These calculated values have been blurred a little, so none is exact

With approximate HSE06, we obtain for the 1NN complex of Si at a site normally held by Al with Mg on the Al sublattice in rhombohedral perovskite LaAlO3 a location of ε(+1/0) above the valence band edge of 0.7 eV.
With approximate HSE06, we obtain for S replacing an As atom next to a Ga vacancy in In0.5Ga0.5As, with In and Ga in alternate (001) planes (the real alloy is mostly random) an energy of the -1/-2 transition above the valence band top of 0.79 eV.
Calculations on N on S's site next to a vacancy of S in tungstenite (WS2) [P63/mmc] with approximate HSE06 yield a ε(+1/0) above the valence band maximum of 0.33 eV.
With approximate HSE06, we obtain for the Ga_Si substitutional defect next to O at an interstitial site in 4H-SiC a thermodynamic -1/-3 level above the valence band of 2.95 eV.
With approximate HSE06, we obtain for a complex of O replacing a N atom and interstitial H in sinoite (Si2N2O) (remark: O_N–H_i(+2) is lower with its parts further apart) a E(+2/0) − E_VBM of 2.27 eV.
With approximate HSE06, we obtain for F in place of one O atom paired with substitutional N on the O sublattice in HfZrO4 [Pc] (an ordered alloy) a position of the +4/+2 level above the VBM of 1.89 eV.
With approximate HSE06, we obtain for Zr replacing a Hf atom beside C on the O site in monoclinic HfO2 a (+1/-2) level measured from the valence band maximum of 3.07 eV.
Calculations on O at an interstitial site next to one H atom in an interstitial position in diamond cubic Si [Fd-3m] with approximate HSE06 yield a +1/-1 level relative to the VBM of 0.64 eV.
With approximate HSE06, we obtain for the B_N-Be_B pair in bulk hexagonal BN a transition level above valence band (0/-1) of 3.28 eV.
Calculations on As on Si's site next to a vacancy of O in α-quartz SiO2 [P3221] with approximate HSE06 (remark: the host may rearrange around As_Si–v_O(+1)) yield a transition level above valence band (+1/0) of 5.04 eV.
With approximate HSE06, we obtain for As on C's site next to interstitial C in diamond a E(+2/+1) − E_VBM of 0.17 eV.
With approximate HSE06, we obtain for a single Ta atom replacing Zr in the first coordination shell of N substituting for O in baddeleyite (ZrO2) a transition level above valence band (+5/+3) of 1.14 eV.
Calculations on a nearest-neighbor pair of W in place of one In atom and Sn replacing an In atom in crystalline InGaZnO4, with Ga and Zn ordered in rows with approximate HSE06 yield a +3/+2 ionization level above the VBM of 2.93 eV.
Calculations on carbon substituting for arsenic paired with a V_As vacancy in zinc-blende BAs with approximate HSE06 (remark: C_As–v_As(0) can rearrange into a lower defect; at or just beyond a band edge in HSE06) yield a +1/0 level, VBM-referenced of 0.09 eV.
Calculations on one Ti atom in place of a host Hf atom directly beside one La atom in place of a host Hf atom in zircon-type HfSiO4 with approximate HSE06 yield a transition level above valence band (+1/0) of 0.36 eV.
Calculations on the 1NN complex of substitutional F on the O site with the Zr-on-Al substitution in α-Al2O3 with approximate HSE06 (remark: some electrons of F_O–Zr_Al(-3) may be the host's own) yield a location of ε(-2/-3) above the valence band edge of 8.04 eV.